Rough figures, taken from calculations and perturbed at random

Crystal & System & Functional & Binding energy (attraction positive) for B_Ge(-1) + B_Ge(-1) → B_Ge–B_Ge(-2) [eV] \\
\hline
germanium & B on Ge's site next to B on Ge's site & approximate HSE06 & -0.71 \\